Surrogate-model predictions

[ML-HSE06 hybrid DFT] 4H-carborundum [P63mc, hexagonal], Mo hopping between interstitial positions, 3+ charge state: migration barrier = 2.97 eV
[ML-predicted r2SCAN meta-GGA] ZrO2 [P42/nmc], Ge migration by the interstitial mechanism, tetragonal, charge 0: migration barrier = 1.23 eV